Estimated by a model fitted to DFT

We ran ML-r2SCAN+rVV10 on LaCd (110) (Pm-3m) deposited on SrIn2O4 (100) (Pnma) (remark: this method failed a lab check: work of separation) and found that its separation work is 3.09 J/m^2.